Machine-learning estimates, not calculations

| compound | theory | remark | result |
|---|---|---|---|
| Nb6C5(110) [C2/m]/RuB2(100) [Pmmn] | estimated r2SCAN+rVV10 | - | separation work 3.69 J/m² |
| SrBi2Ta2O9(100) [Cmc21]/Al2O3(100) [C2/m] | estimated r2SCAN+rVV10 | - | separation work 0.95 J/m² |
| Pm-3m Sr3BiN(100) on Fm-3m KI(100) | estimated r2SCAN+rVV10 | - | separation work 0.49 J/m² |
| Au(001) on scheelite-structured PbWO4(001) | estimated r2SCAN+rVV10 | this method failed a lab check: a work of adhesion's change between two substrates | ideal work of separation (W_sep) 0.59 J/m² |